* Ca3Zn2TiSi2As6O20 (space group #165): ML-r²SCAN energy separation ΔE to the next valence band 0.00 eV
* Cs3Sr2Br5Cl2 (space group I4/mmm): ML-r2SCAN+rVV10 shifted to the HSE06 gap energy at which direct absorption first reaches 10 per micrometre 6.5 eV